Estimates for ideal, clean interfaces

Formula; Method; Remark; Ideal work of separation [J/m2]
hcp Tl(10-11) on top of hexagonal MoTe2(0001); ML-estimated r²SCAN+rVV10; this method failed a lab check: work of separation; 0.5
tetragonal TaAs(101) on top of tetragonal CoPt(100); ML-estimated r²SCAN+rVV10; -; 4.2
NiAs-type RhTe(10-10) on top of zircon-type CaCrO4(101); ML-estimated r²SCAN+rVV10; this method failed a lab check: work of separation; 0.5
zinc-blende ZnTe(110) on top of rhombohedral RbErS2(10-14); ML-estimated r²SCAN+rVV10; -; 0.4
orthorhombic Y4C5(010) on top of Td-TaIrTe4(001); ML-estimated r²SCAN+rVV10; -; 1.3
L12 Ni3Si(100) on top of tetragonal Ba2PbO4(001); ML-estimated r²SCAN+rVV10; this method failed a lab check: work of separation; 1.9
A15 Nb3Te(110) on top of zinc-blende ZnTe(110); ML-estimated r²SCAN+rVV10; this method failed a lab check: work of separation; 2.5
P4/mmm SrNb4O6(001) on Pnnm RuSb2(101); ML-estimated r²SCAN+rVV10; this method failed a lab check: work of separation; 1.3
cubic ScNiBi(110) on top of monoclinic Zn2V2O7(021); ML-estimated r²SCAN+rVV10; -; 2
P4/mmm TiAlN2(110) [rock salt (100)] on Fm-3m Au(100); ML-estimated r²SCAN+rVV10; -; 1.9
film of Hf(0001) on Ta2Si(101) (CuAl2 structure); ML-estimated r²SCAN+rVV10; this method has passed no lab check, and failed one on pairs that react; 4.2
hexagonal Zn(0001) on top of β-BeO2H2(001); ML-estimated r²SCAN+rVV10; this method failed a lab check: work of separation; 0.3
trigonal MgBr2(0001) on top of tetragonal Bi2O2Se(101); ML-estimated r²SCAN+rVV10; -; 0.2
orthorhombic Cr3C2(001) on top of trigonal SrGeTeO6(11-20); ML-estimated r²SCAN+rVV10; this method failed a lab check: work of separation; 3.8
C40 NbGe2(10-10) on top of tetragonal NbPd3(001); ML-estimated r²SCAN+rVV10; -; 3.7
film of CuPd(110) on TiSi-terminated Ti5Si3(10−11) (Mn5Si3 structure); ML-estimated r²SCAN+rVV10; this method has passed no lab check, and failed one on pairs that react; 3.8
fcc Rh(110) on top of tetragonal Cu2CdSiTe4(103); ML-estimated r²SCAN+rVV10; this method failed a lab check: work of separation; 3
Fm-3m InTe(110) on P21/m HfSe3(10-1); ML-estimated r²SCAN+rVV10; this method failed a lab check: work of separation; 0.5
CsCl-type NdZn(110) on top of hexagonal V2AlC(10-10); ML-estimated r²SCAN+rVV10; -; 2.2
cubic ZrRh3(110) on top of tetragonal W5Si3(110); ML-estimated r²SCAN+rVV10; -; 4.9
tetragonal BAsO4(100) on top of tetragonal Rb2CaH4(001); ML-estimated r²SCAN+rVV10; -; 0.3
film of V(110) on TiO2(001) (brookite structure); ML-estimated r²SCAN+rVV10; this method failed a lab check: a work of adhesion's change between two substrates; 2.9
I4/mcm Mo5Si3(100) on Fm-3m CsH(100); ML-estimated r²SCAN+rVV10; this method failed a lab check: work of separation; 1.2
β′-NbRu(111) on top of anti-ThCr2Si2-type La2BiO2(103); ML-estimated r²SCAN+rVV10; -; 2.2